# A fitted model's guesses for possibly hypothetical materials (not calculations)

With ML-HSE06, we obtain for C6H16GeI2Sb2 in P-1 a predicted band gap of 2.83 eV.

With ML-HSE06, we obtain for SrZnCuBS5 in P21/c a predicted band gap of 1.37 eV.

Calculations on AgMgGaSe3 in C2221 with ML-HSE06 yield a predicted band gap of 2.01 eV.

With ML-HSE06, we obtain for orthorhombic Y₅Te₃N₃ in Amm2, no. 38 a predicted band gap of 1.24 eV.

Calculations on trigonal KLiSeCl₆ in P312, no. 149 with ML-HSE06 yield a predicted band gap of 3.89 eV.

With ML-HSE06, we obtain for orthorhombic ZnAg₂H₁₂C₁₀N₁₆O₁₂ in Imm2, no. 44 a predicted band gap of 3.56 eV.

Calculations on orthorhombic PbCuCrS₃ in Pnma, no. 62 with ML-HSE06 yield a predicted band gap of 1.21 eV.

Calculations on monoclinic K₃SrCaBiCl₁₀ in P2₁/c, no. 14 with ML-HSE06 yield a predicted band gap of 5.26 eV.

Calculations on orthorhombic Na₂Sr₂NpPt₂S₇ in Imm2, no. 44 with ML-HSE06 yield a predicted band gap of 1.39 eV.

Calculations on hexagonal Ca₂BaHg₃O₆ in P6₃/mcm, no. 193 with ML-HSE06 yield a predicted band gap of 3.71 eV.

With ML-DD-r²SCANH with spin-orbit coupling, we obtain for tetragonal AlSb₂P₃S₁₂ in I-4, no. 82 a predicted band gap of 3.00 eV.

With ML-HSE06, we obtain for In24RhB7N32 in P1 a predicted band gap of 1.00 eV.